## Pt(001) in contact with Ga-terminated Ti2GaC(0001) (211 MAX structure)
ML-r2SCAN+rVV10 results
remark: this method failed a lab check
work of separation: 4.8 J/m²

## Ce(111) in contact with YF3(010) (β-YF3 structure)
ML-r2SCAN+rVV10 results
remark: this method failed a lab check
work of separation: 0.7 J/m²